Within ML-r2SCAN, La8Sc6Cu2NiRu2 (space group P-42m, No. 111) is found to have an estimated band gap of 0.00 eV. Within ML-HSE06 + SOC, the Cd0.375Zn0.625Te/In0.5Al0.5As0.375P0.625 heterojunction, (001) orientation, at the in-plane lattice constant of ZnTe (remark: this method failed a lab check) is found to have a hole barrier from the first layer into the second of 0.30 eV. Within ML-r2SCAN with HSE06 band edges, Mg replacing Cu in La2Cu2O2TeS (space group P4mm, No. 99) (in the growth regime where the defect forms most readily) (remark: further charges may be stable) is found to have a formation energy with Fermi level in mid gap of 2.09 eV. Within ML-r2SCAN, the (211) face of zirconium (space group Fm-3m, No. 225) is found to have a surface energy of 1.76 J/m².